Calculated results with some random noise added

## beta-SiC, aluminum in place of one silicon atom paired with substitutional carbon on the silicon sublattice
approximate HSE06 results
ε(+1/0) − E_V: 0.27 eV

## o-HfO2 (Pca21), C on the O sublattice and substitutional Mg on the Hf site side by side
approximate HSE06 results
remark: the host may rearrange around C_O(+6); C_O(+6) may not be converged
binding energy of the pair in charge state +4: 2.97 eV